Machine-learning estimates, not calculations

| crystal | theory | remark | work of interfacial separation [J m⁻²] |
|---|---|---|---|
| rhombohedral RbErS2(10-11) with an orthorhombic YGe3(010) overlayer | ML-r2SCAN+rVV10 | this method failed a lab check: work of separation | 1.12 |
| cubic CuI(110) with an α-Al(111) overlayer | ML-r2SCAN+rVV10 | this method failed a lab check: work of separation | 0.7 |
| monoclinic Ga2Se3(010) with a rhombohedral As(0001) overlayer | ML-r2SCAN+rVV10 | this method failed a lab check: work of separation | 0.28 |
| scheelite CaWO4(001) with an orthorhombic Gd3NbO7(010) overlayer | ML-r2SCAN+rVV10 | - | 1.13 |